Surrogate-model predictions

[surrogate HSE06 hybrid DFT] 2H-MoS2 [P63/mmc], Li on Mo's site next to interstitial vanadium (V, which isn't a vacancy) (remark: shallow levels aren't counted): (-/0) thermodynamic transition level below the conduction band edge = 0.8 eV